Estimates for ideal, clean interfaces

tetragonal PbTiO$_3$(210) on cubic LiBr(100) by ML-estimated r2SCAN+rVV10 → work per unit area to separate the interface into two free surfaces 0.92 J/m²
monoclinic TiO(001) on α-CdP$_2$(110) by ML-estimated r2SCAN+rVV10 (remark: this method failed a lab check: work of separation) → work per unit area to separate the interface into two free surfaces 1.57 J/m²
R-3m Bi(01-12) on Fd-3m SrPd2(111) by ML-estimated r2SCAN+rVV10 → work per unit area to separate the interface into two free surfaces 1.5 J/m²
perovskite Ti$_3$AlN(100) on hexagonal WC(10-10) by ML-estimated r2SCAN+rVV10 → work per unit area to separate the interface into two free surfaces 5.2 J/m²
cubic Ca(110) on tetragonal NaMgAs(101) by ML-estimated r2SCAN+rVV10 (remark: this method failed a lab check: work of separation) → work per unit area to separate the interface into two free surfaces 1 J/m²
orthorhombic perovskite SrRuO$_3$(100) on tetragonal Si$_3$Ge(112) [diamond structure (110)] by ML-estimated r2SCAN+rVV10 (remark: this method failed a lab check: work of separation) → work per unit area to separate the interface into two free surfaces 2.83 J/m²
Fm-3m CaSe(100) on Fd-3m MgAl2O4(100) by ML-estimated r2SCAN+rVV10 → work per unit area to separate the interface into two free surfaces 1.4 J/m²
fcc Co(110) on hexagonal Ti$_2$InN(0001) by ML-estimated r2SCAN+rVV10 → work per unit area to separate the interface into two free surfaces 4.75 J/m²
Pnma HfSi(001) on Cmmm BiTi8O7(010) by ML-estimated r2SCAN+rVV10 → work per unit area to separate the interface into two free surfaces 1.94 J/m²
cubic Ge(100) on rhombohedral MgB$_9$N(10-11) by ML-estimated r2SCAN+rVV10 → work per unit area to separate the interface into two free surfaces 2.03 J/m²
cubic ZnS(100) on hexagonal GaN(10-10) by ML-estimated r2SCAN+rVV10 → work per unit area to separate the interface into two free surfaces 1.2 J/m²
Li(110)/Sr-ended SrMoO$_3$(001) by ML-estimated r2SCAN+rVV10 (remark: this method has passed no lab check, and failed one on pairs that react) → reversible work per unit area to separate the interface into two free surfaces 1.06 J/m²